# Values estimated by a neural network for real and hypothetical materials (not first-principles results)

ML-r²SCAN+rVV10 with HSE06 band edges run on NaYS2(0001) with a Re(0001) overlayer, coincidence cell 2 (remark: this method failed a lab check) finished: Schottky barrier height for electrons = 2.44 eV
ML-HSE06 + SOC run on InxAl1−xP (x = 0.375)/AlAs1−xSbx (x = 0.125) interface grown on GaAs(001) (remark: this method failed a lab check) finished: electron barrier from In0.375Al0.625P into AlAs0.875Sb0.125 = 0.05 eV
ML-r2SCAN run on Zr4V3O [Cmmm] finished: electrical resistivity at 300 K = 103 uOhm cm
an ML model of a dielectric-dependent hybrid + SOC run on CaxPb1−xHfO3 (x = 0.5)/BaZrO3 interface grown on PbSnO3(001) (remark: this method failed a lab check) finished: electron barrier from Ca0.5Pb0.5HfO3 into BaZrO3 = -0.56 eV
ML-r²SCAN+rVV10 run on Ni(100)/monolayer SnO junction finished: W_ad (unrelaxed) = 2.00 J/m^2
ML-r2SCAN run on amorphous Si33Ge5Se41Te21 (remark: a learned potential made the glass) finished: static dielectric constant = 7.8
ML-r2SCAN run on orthorhombic Sr4MgHf2N6 [Fddd], temperature: 300 K finished: κ_L (isotopically pure) = 3.4 W/(m·K)
ML-r2SCAN run on tetragonal LiNbFe2P2 [P4mm] finished: ΔE_f = -0.61 eV atom⁻¹
ML-r2SCAN run on Ba3Ru2Pb3O10 [P-6m2] finished: bulk modulus B_0 = 71 GPa
ML-r2SCAN run on W3V on amorphous HfO2 (remark: a learned potential made the glass) finished: W_sep (unrelaxed) = 3.11 J/m^2
ML-r²SCAN+rVV10 with HSE06 band edges run on TiS2(0001)/GdAlO3(110) interface, coincidence cell 2 (remark: 4f levels left out) finished: hole barrier from TiS2 into GdAlO3 = 1.47 eV
ML-r²SCAN with HSE06's shift run on a-Zr0.49Si0.45Sr0.06O1.94 (remark: a learned potential made the glass; this method failed a lab check) finished: predicted Tauc-plot optical bandgap = 5.55 eV
ML-r2SCAN run on NbCuGa2 [P4/mmm], (111) surface finished: specific surface energy = 1.63 J/m^2
ML-r2SCAN run on NaNdTa2O7 [P4/mmm] finished: bulk modulus B_0 = 133 GPa
ML-RPBE run on Ti4TaGe3 [P-31m], (10-10) surface finished: DFT-RPBE adsorption energy E_ads of H = -0.94 eV
ML-r2SCAN run on cubic Mn [P4_132], dilute-limit Sn incorporation finished: dissolution energy from the elemental solute = -0.06 eV
ML-r²SCAN+rVV10 run on rhombohedral Ba7Zn2In4Sn6Br2 [R3m] finished: ΔE_f = -0.92 eV atom⁻¹
ML-r²SCAN+rVV10 run on tetragonal Al2CO(110) [I-42d] finished: specific surface energy = 2.21 J/m^2
ML-r²SCAN+rVV10 with HSE06 band edges run on Cu3TaS4(110)/cubic Sc2Se3(110) interface finished: hole barrier from Cu3TaS4 into Sc2Se3 = -0.06 eV
ML-r2SCAN run on monoclinic Bi3AuO6 [P2/m] finished: ε_s = 45.0
ML-r²SCAN+rVV10 with HSE06 band edges run on orthorhombic ordered BeTe0.8Se0.2 [Imm2], H interstitial (H_{i}) (remark: further charges may be stable) finished: (0/+1) level relative to the valence band maximum = 0.69 eV
ML-r²SCAN+rVV10 run on amorphous As16Si5Te70S9 (remark: a learned potential made the glass) finished: ΔE_f = 0.06 eV atom⁻¹
an ML model of the study of a defect (r²SCAN, against HSE06's band edges) run on monoclinic Ca5MgO6 [C2/m], Li interstitial (Li_{i}) (remark: further charges may be stable) finished: E_form (mid-gap Fermi level, growth conditions favoring the defect) = 0.37 eV
ML-r2SCAN run on tetragonal Li3CuS2 [I4_1/a] finished: electron effective mass = 0.52 m0
ML-r2SCAN run on rhombohedral CsLuS2 [R-3m] finished: ion-clamped dielectric constant (r²SCAN) = 4.72
ML-r²SCAN+rVV10 run on monoclinic SrSc2O4(10-1) [P2_1/m] finished: ionization potential (IP) = 4.97 eV
ML-rev-vdW-DF2 run on trigonal NaLi2YAs2 [P-3m1] finished: predicted band gap E_g = 0.43 eV
ML-PBEsol run on Hf2CoNi [P4/mmm] finished: predicted band gap E_g = 0.00 eV
ML-r2SCAN run on Zr3Nb/a-Al2O3 (remark: a learned potential made the glass; this method failed a lab check) finished: effective work function = 3.70 eV
ML-r²SCAN+rVV10 with HSE06 band edges run on Ru(10-10)/monolayer PtSe2 junction (remark: this method failed a lab check) finished: Schottky barrier height for electrons = 1.32 eV
ML-r2SCAN run on orthorhombic Nb3Fe4Si6 [Cmmm] finished: modulus of rigidity = 115 GPa
ML-r2SCAN run on a-Si0.49Mg0.47Ti0.04O1.53 (remark: a learned potential made the glass) finished: formation energy E_f = -2.93 eV atom⁻¹